Rough figures, taken from calculations and perturbed at random

polar orthorhombic hafnia (space group Pca2$_{1}$, #29), Sc at the Hf position adjacent to Y at the Hf position (Sc$_\text{Hf}$–Y$_\text{Hf}$) by approximate HSE06 (remark: the host may rearrange around Sc_Hf–Y_Hf(+1); a lower state of Sc_Hf–Y_Hf(+1) may be missing; the host may rearrange around Sc_Hf(+1)) → binding energy of the complex ((Sc$_\text{Hf}$-Y$_\text{Hf}$)$^{•}$ from Sc$_\text{Hf}^{•}$ + Y$_\text{Hf}^{×}$, > 0 is attractive) 0.92 eV
hexagonal gallium(III) nitride, As at the N position adjacent to C at the N position (As$_\text{N}$–C$_\text{N}$) by approximate HSE06 → (-/0) level relative to the valence band maximum 1.35 eV
monoclinic zirconium dioxide, Cl at the O position adjacent to Si at the Zr position (Cl$_\text{O}$–Si$_\text{Zr}$) by approximate HSE06 (remark: some electrons of Si_Zr(-2) may be the host's own) → binding energy of the complex (Fermi level at the conduction band minimum, > 0 is attractive) 1.33 eV
alpha-aluminum oxide (space group R$\bar{3}$c, #167), C at the Al position adjacent to F at the O position (C$_\text{Al}$–F$_\text{O}$) by approximate HSE06 (remark: C_Al–F_O can rearrange into a lower defect) → binding energy of the complex ((C$_\text{Al}$-F$_\text{O}$)$^{••}$ from C$_\text{Al}^{•}$ + F$_\text{O}^{•}$, > 0 is attractive) 0.42 eV